Estimated by a model fitted to DFT

With ML-estimated r2SCAN+rVV10, we obtain for dysprosium (10-11) deposited on MgAg (110) a work of separation of 1.94 J/m². With ML-estimated r2SCAN+rVV10, we obtain for BaAg2 (011) deposited on tantalum dioxide (100) a work of separation of 1.1 J/m². Calculations on palladium monosilicide (011) deposited on Nb4N5 (100) with ML-estimated r2SCAN+rVV10 yield a work of separation of 1.93 J/m². Calculations on vanadium (111) deposited on strontium fluoride (111) with ML-estimated r2SCAN+rVV10 (remark: this method failed a lab check: work of separation) yield a work of separation of 1.59 J/m². With ML-estimated r2SCAN+rVV10, we obtain for indium arsenide (110) deposited on TiPtGe (110) a work of separation of 2.36 J/m². With ML-estimated r2SCAN+rVV10, we obtain for palladium silicide (11-21) deposited on hexagonal molybdenum disulfide (0001) (remark: this method failed a lab check: work of separation) a work of separation of 0.67 J/m². With ML-estimated r2SCAN+rVV10, we obtain for indium fluoride (01-12) deposited on ScAl3N4 (010) [wurtzite (11-20)] a work of separation of 2.56 J/m². With ML-estimated r2SCAN+rVV10, we obtain for dysprosium (10-10) deposited on lithium fluoride (100) (remark: this method failed a lab check: work of separation) a work of separation of 0.55 J/m². With ML-estimated r2SCAN+rVV10, we obtain for Pm-3m FeNi3(111) on Cmcm Ca3VN3(001) (remark: this method failed a lab check: work of separation) a work of separation of 2.08 J/m². With ML-estimated r2SCAN+rVV10, we obtain for La2BiO2 (103) deposited on tantalum (110) a work of separation of 2.22 J/m². With ML-estimated r2SCAN+rVV10, we obtain for R-3m RbHoS2(0001) on P-3m1 TiS2(0001) a work of separation of 0.38 J/m². Calculations on Sb2Te (0001) deposited on Na3OCl (100) with ML-estimated r2SCAN+rVV10 (remark: this method failed a lab check: work of separation) yield a work of separation of 0.42 J/m².